# Predictions of a model fitted to DFT for materials that may not exist

Formula; Symmetry; Functional; Interband imaginary permittivity ε″ at 0.5 eV
In5S; Cmmm; ML-r2SCAN; 90
Gd₄Ga₃P; Pmm2, #25; ML-r2SCAN; 28.7
Ag₂Zn₈Cd; P-62c, #190; ML-r2SCAN; 86
Mg₂Au; P-62m, #189; ML-r2SCAN; 98
Mg2Rh5PtB2; P4/mbm; ML-r2SCAN; 76
Sr₂Ir₂Ag; C2/c, #15; ML-r2SCAN; 29.1
Ta4GeN; P4/mcc; ML-r2SCAN; 59
Pd₂Pt₂In; Immm, #71; ML-r2SCAN; 81
Hf3TiSi2; R3m; ML-r2SCAN; 50
SrZr₂Pt₂; I4/mmm, #139; ML-r2SCAN; 44.9
Fe₆Cu₂Ag; I4/mmm, #139; ML-r2SCAN; 57
HfZr₃Sb₄; R3, #146; ML-r2SCAN; 23.9
Pd₂PtAg₅; Pbam, #55; ML-r2SCAN; 50
MgNiAuIn; P4mm; ML-r2SCAN; 48
Pu₆In₃Ni₆B₆Os₁₄; P6₃/mmc, #194; ML-r2SCAN; 77
Pd3Se2; C2/c; ML-r2SCAN; 77
Cr3SeGe3; I-43m; ML-r2SCAN; 40.0
Au8AlIn2; C2/m; ML-r2SCAN; 102
Pu2Ti2O5S2; I4/mmm; ML-r2SCAN; 9.4
YScCuAl; P-4m2; ML-r2SCAN; 44.5
HfIr4Al3; Pmmm; ML-r2SCAN; 28.1
Ti₃VAg₄; P4/mmm, #123; ML-r2SCAN; 62
Y2Al2C3; R-3m; ML-r2SCAN; 1.82
LaMg₄Sn₁₅; P4/mmm, #123; ML-r2SCAN; 214